| Formula | Space group | Method | Clamped-ion dielectric permittivity ε(∞) |
|---|---|---|---|
| ZnInPTe | P3m1 | ML-r²SCANh | 8.4 |
| CsNa2Cu3P2 | R-3m | ML-r²SCAN | 9.2 |
| Pb15TiO17 | Pmm2 | ML-r²SCAN | 5.95 |
| NaBiTi2O6 | P21/c | ML-HSE06 | 5.00 |